Estimates, from a fitted model

compound | ML-estimated formation enthalpy [eV per atom]
AlH2: 0.00
monoclinic Cs2GeS3 (Cc, monoclinic): -1.17
AuNi4Y: -0.37
Cs3Nb5O14: -2.78
TlSr2SbO6 (Fm-3m): -2.22
Br4Gd6O2: -2.23
AuZr: -0.59
Si5Ge3: -0.05
Br5DyNa2: -2.01
Mn3Mo2O9: -2.06
Ag5F13Pd2: -1.29
InFe3: 0.05
Ag12As4S13: -0.16
tetragonal O2TeYb2 (I4/mmm, tetragonal): -2.93
Cl5Pd2Tl: -0.79
BrCdCl: -1.23
SrP6: -0.43
MnCo4Sn3: -0.14
MgMn5Ni3O10: -1.93
Cl4I4Nb3: -1.07
Au7Se2: 0.09
CaNi: -0.10
NaAs4ClO6: -1.47
Lu6ZrGe15Pd3Ru9: -0.68